Q: What does ML-r2SCAN+U give for monoclinic KSrFe₃O₆ in P2₁, no. 4?
A: The shear modulus is 25.4 GPa.

Q: What does ML-r2SCAN give for Nb₃Zn in contact with a-Al₂O₃ (remark: a learned potential made the glass)?
A: The work of separation W_sep without relaxation is 1.75 J/m^2.